Approximate values from a learned model for known or invented materials (not simulated directly):

At the ML-r2SCAN+rVV10 with HSE06 band edges level, the tetragonal BiOI(001)/orthorhombic Mg2SiO4(100) heterojunction shows a valence offset (film less substrate) of -0.32 eV. At the ML-r²SCAN level, the Rh2Pd4IrBi2Ca2 (100) surface (space group Pmma) shows a surface energy of 1.06 J/m2.